formula & space group & case & functional & remark & formation energy with Fermi level in mid gap [eV] \\
\hline
monoclinic Al$_{2}$C$_{5}$ (aluminum carbide) & C2/m, No. 12 & point defect B$_\text{C}$, in the growth that favours it most & ML-r2SCAN+rVV10 with HSE06 band edges & further charges may be stable & 0.43 \\